Estimated by a model fitted to DFT

- Pm-3m Cu3Au(100) on P-3m1 CaMg2Bi2(10-11): surrogate r2SCAN+rVV10 (remark: this method failed a lab check: work of separation) work of separation (WoS) 1.45 J m⁻²
- 3C-Ag(110)/rhombohedral Al2O3(0001) interface: surrogate r2SCAN+rVV10 (remark: this method failed a lab check: work of separation) work of separation (WoS) 1.16 J m⁻²
- P-3m1 Rb2PtC2(10-10) on Cmcm InI(010): surrogate r2SCAN+rVV10 work of separation (WoS) 0.34 J m⁻²
- monoclinic LaTaO4(100)/tetragonal AlGaAs2(100) [zincblende (110)] interface: surrogate r2SCAN+rVV10 work of separation (WoS) 1.28 J m⁻²
- hexagonal SrCuAs(11-20)/cubic PbSe(111) interface: surrogate r2SCAN+rVV10 work of separation (WoS) 1.08 J m⁻²
- cubic YMg(110)/A15 Cr3Si(110) interface: surrogate r2SCAN+rVV10 work of separation (WoS) 3.2 J m⁻²
- cubic ScAl3(110)/monoclinic CoGe(100) interface: surrogate r2SCAN+rVV10 work of separation (WoS) 2.9 J m⁻²
- hexagonal Tb(0001)/tetragonal NbPd3(112) interface: surrogate r2SCAN+rVV10 work of separation (WoS) 3.45 J m⁻²
- P63mc BeO(0001)A on P21 Te2O5(001): surrogate r2SCAN+rVV10 work of separation (WoS) 2 J m⁻²
- Pbcn FeAl3Si2(100) on P42/mnm RuO2(100): surrogate r2SCAN+rVV10 work of separation (WoS) 3.18 J m⁻²
- cubic ScPt3(100)/tetragonal Rb2CaH4(001) interface: surrogate r2SCAN+rVV10 (remark: this method failed a lab check: work of separation) work of separation (WoS) 1.17 J m⁻²
- cubic BaSe(100)/tetragonal PdS(001) interface: surrogate r2SCAN+rVV10 work of separation (WoS) 0.94 J m⁻²
- cubic PdCu3(110)/3C-Ag(110) interface: surrogate r2SCAN+rVV10 work of separation (WoS) 2.45 J m⁻²
- hexagonal TaB2(10-12)/cubic MgSe2(110) interface: surrogate r2SCAN+rVV10 (remark: this method failed a lab check: work of separation) work of separation (WoS) 2.97 J m⁻²
- P63/mmc Tc(10-11) on P4/mmm TiAl(110): surrogate r2SCAN+rVV10 work of separation (WoS) 4.81 J m⁻²
- tetragonal Co2B(110)/hexagonal NbSi2(0001) interface: surrogate r2SCAN+rVV10 work of separation (WoS) 4.69 J m⁻²
- orthorhombic HfTe5(010)/body-centered cubic Mo(110) interface: surrogate r2SCAN+rVV10 work of separation (WoS) 1.81 J m⁻²
- P-6m2 TaN(11-20) on R-3c AlF3(10-11): surrogate r2SCAN+rVV10 (remark: this method failed a lab check: work of separation) work of separation (WoS) 1.58 J m⁻²
- hexagonal MoN(10-11)/orthorhombic CoGe2(201) interface: surrogate r2SCAN+rVV10 work of separation (WoS) 3 J m⁻²
- cubic FeRh(111)/Mn5Si3-type Y5Si3(0001) interface: surrogate r2SCAN+rVV10 work of separation (WoS) 3.08 J m⁻²
- interface between Au(001) and Mo-terminated Mo3Si(110) (A15 structure): surrogate r2SCAN+rVV10 (remark: this method has passed no lab check, and failed one on pairs that react) interfacial cleavage energy 3.47 J m⁻²
- P-6m2 WC(10-10) on I4/m CsAgO(110): surrogate r2SCAN+rVV10 (remark: this method failed a lab check: work of separation) work of separation (WoS) 0.71 J m⁻²
- CsCl-type PrMg(100)/tetragonal MnO2(100) interface: surrogate r2SCAN+rVV10 (remark: this method failed a lab check: work of separation) work of separation (WoS) 4.45 J m⁻²
- cubic CoAl(110)/delafossite PtCoO2(01-12) interface: surrogate r2SCAN+rVV10 work of separation (WoS) 2.98 J m⁻²
- tetragonal Pd4Se(100)/chalcopyrite CaGeN2(001) interface: surrogate r2SCAN+rVV10 (remark: this method failed a lab check: work of separation) work of separation (WoS) 2.63 J m⁻²
- rhombohedral PdCoO2(01-15)/chalcopyrite CuAlTe2(110) interface: surrogate r2SCAN+rVV10 (remark: this method failed a lab check: work of separation) work of separation (WoS) 1.65 J m⁻²
- hexagonal MoS2(0001)/orthorhombic ThS2(001) interface: surrogate r2SCAN+rVV10 work of separation (WoS) 0.4 J m⁻²
- interface between Ca(111) and W-terminated W2B(001) (CuAl2 structure): surrogate r2SCAN+rVV10 (remark: this method has passed no lab check, and failed one on pairs that react) interfacial cleavage energy 2.44 J m⁻²
- hexagonal Pm(0001)/orthorhombic FeAl6(001) interface: surrogate r2SCAN+rVV10 work of separation (WoS) 2.85 J m⁻²
- hexagonal CaAgP(10-10)/cubic AlAs(111)B interface: surrogate r2SCAN+rVV10 work of separation (WoS) 2 J m⁻²
- interface between Ta(110) and TiSi(210) (FeB structure): surrogate r2SCAN+rVV10 (remark: this method has passed no lab check, and failed one on pairs that react) interfacial cleavage energy 4 J m⁻²
- MgCu2-type ZrW2(100)/orthorhombic MoGe2(101) interface: surrogate r2SCAN+rVV10 work of separation (WoS) 4.61 J m⁻²